Output of a DFT surrogate for known or invented materials (not calculations):

* stack with a mixed oxide of titanium (75%) and zirconium (25%) between amorphous SiO$_{2}$ and amorphous HfO$_{2}$: ML-r2SCAN meta-GGA (remark: a learned potential made the glass; this method failed a lab check; the HfO2 is largely crystalline) shift in threshold voltage -0.066 V
* TaAlZnAu [P$\bar{4}$3m], (210) slab: ML-RPBE E$_{ads}$(N) from RPBE -1.50 eV
* LaAl0.75Sc0.25O3/AgTa0.5Sb0.5O3 on LaAlO3(001): an ML model of a dielectric-dependent hybrid+SOC (remark: this method failed a lab check) E$_{v}$(LaAl$_{0.75}$Sc$_{0.25}$O$_{3}$) - E$_{v}$(AgTa$_{0.5}$Sb$_{0.5}$O$_{3}$) -0.51 eV
* GdAs$_{4}$P$_{3}$ [Cmmm]: ML-r2SCAN, quasi-harmonic to first order average linear CTE at 300 K (r2SCAN) 9.3 10⁻⁶/K
* Mn$_{4}$Bi$_{3}$Sb$_{3}$O$_{16}$ [P4bm]: ML-r2SCAN+U, with HSE06's ε∞ static ε$_{r}$ 18.6
* Ca$_{5}$La$_{5}$Sn$_{10}$Pt$_{4}$ [C2/m]: ML-r2SCAN meta-GGA heat of formation -0.96 eV atom⁻¹
* SrCoNiP$_{2}$ [P3]: ML-r2SCAN meta-GGA G 56 GPa
* Mg$_{2}$BeS$_{3}$ [Pmn2$_{1}$]: ML-r2SCAN meta-GGA optical dielectric constant calculated with r2SCAN 4.14
* YVO$_{2}$(SeO$_{3}$)$_{2}$ [Aem2], (110) slab, from the bulk band edges: ML-r2SCAN meta-GGA ionization potential 7.35 eV
* β-In0.25Ga1.75O3/β-AlGaO3 on β-Al0.5In0.25Ga1.25O3(−201): an ML model of a dielectric-dependent hybrid+SOC (remark: this method failed a lab check) E$_{c}$(β-AlGaO$_{3}$) - E$_{c}$(β-In$_{0.25}$Ga$_{1.75}$O$_{3}$) 0.83 eV
* YIrF$_{6}$ [R$\bar{3}$], (12$\bar{3}$2) slab: ML-r2SCAN meta-GGA γ$_{surf}$ 0.87 J m-2
* TiNb$_{2}$Al$_{2}$PtO$_{12}$ [P2]: ML-r2SCAN meta-GGA heat of formation -2.69 eV atom⁻¹
* Y2Co3AuCd2 [P-4m2], (001) surface: ML-r2SCAN+rVV10 E$_{vac}$ − E$_{F}$ 4.12 eV
* ZnSe$_{0.5625}$Te$_{0.4375}$/In$_{0.625}$Ga$_{0.375}$As heterojunction grown on InP(001): ML-HSE06+SOC (remark: this method failed a lab check) E$_{v}$(ZnSe$_{0.5625}$Te$_{0.4375}$) - E$_{v}$(In$_{0.625}$Ga$_{0.375}$As) -0.41 eV
* stack with a mixed oxide of yttrium (75%) and thorium (25%) between amorphous SiO$_{2}$ and amorphous HfO$_{2}$: ML-r2SCAN meta-GGA (remark: a learned potential made the glass; this method failed a lab check; the HfO2 is largely crystalline) shift in threshold voltage -0.380 V
* Tb$_{2}$ZnS$_{4}$ [Pnma]: ML-r2SCAN+rVV10 Tr(κ$_{L}$)/3 of the isotopically pure material at 300 K (BTE, r2SCAN functional) 3.8 W/m-K